At the ML-r²SCAN and r²SCAN+rVV10 level, Sr3P2O8 [R-3c, No. 167] shows a static dielectric constant of 12.7.
At the ML-r²SCAN and r²SCAN+rVV10 level, the erbium indium oxide ErInO3 [P-1, No. 2] shows a static dielectric constant of 14.4.